compound & space group & system & functional & remark & result \\
\hline
Ti$_{4}$CoSe$_{9}$ (titanium cobalt selenide) & P$\bar{6}$2m & - & ML-PBEsol & - & estimated band gap 0.00 eV \\
TlTaS$_{4}$ (thallium tantalum sulfide) & C2/c & neutral S vacancy (V$_{S}$), in the sulfur-rich limit & ML-r2SCAN+rVV10 & - & formation enthalpy 1.19 eV \\
Zr-Al-Fe-Sn compound Zr$_{2}$Al$_{2}$FeSn$_{3}$ & P2/m & (001) surface & ML-r²SCAN & - & ΔE_H* (r2SCAN) -0.27 eV \\
Fd-3m MgCu2(110) on F-43m AlSb(110) & - & - & ML-r2SCAN+rVV10 with HSE06 band edges & this method failed a lab check & electron injection barrier 0.95 eV \\
1L BiOCl/Bi(01$\bar{1}$2) interface & - & - & ML-r2SCAN+rVV10 with HSE06 band edges & this method failed a lab check & electron injection barrier -0.22 eV \\
double perovskite Sr$_{2}$CdTeO$_{6}$ & - & - & ML-r2SCAN+rVV10 & - & average lattice thermal conductivity κ$_{L}$ at room temperature without isotope scattering (Boltzmann transport equation, r2SCAN) 2.48 W/(m·K) \\
GaS (gallium sulfide) & P6$_{3}$/mmc & B at the S position (B$_{S}$), at the allowed chemical potentials that minimize its formation energy & ML-r2SCAN+rVV10 with HSE06 band edges & further charges may be stable & E$_{form}$ (E$_{F}$ at midgap) 2.23 eV \\
Pd-Cu compound Pd$_{3}$Cu & R$\bar{3}$m & - & ML-PBEsol & - & intrinsic resistivity at 300 K 6.8 μΩ-cm \\
C$_{7}$H$_{10}$F$_{6}$O$_{4}$ & C2/c & - & ML-r2SCAN+rVV10 & - & effective hole mass 11.5 m0 \\
VOI$_{2}$ & Immm & - & ML-r2SCAN+U+rVV10 & - & plasma energy 2.40 eV \\
Si$_{0.6}$N$_{0.36}$H$_{0.04}$ glass (ρ = 2.577 g/cm³) & - & - & ML-r2SCAN+rVV10 & a learned potential made the glass & Young's modulus (Y) 163 GPa \\
HfNBr (2L) & - & - & ML-r2SCAN+rVV10 & this method failed a lab check & interfacial work of separation 0.254 J m-2 \\
amorphous Si66Al20B14 oxide & - & - & ML-r2SCAN with HSE06's shift & a learned potential made the glass; this method failed a lab check & estimated Tauc bandgap E$_{g}$ 7.17 eV \\
La4Zr4Ga & C2/m & - & ML-r2SCAN+rVV10 & - & shear modulus of elasticity 21.9 GPa \\
Ge$_{51}$Se$_{22}$As$_{17}$Ga$_{10}$ glass & - & - & an ML model of a learned potential & - & mass density (ρ) 4.83 g/cc \\
Ga$_{2}$TiF$_{6}$ (gallium titanium fluoride) & P$\bar{3}$m1 & - & ML-r2SCAN+U and HSE06 & - & electronic contribution to the dielectric constant 3.47 \\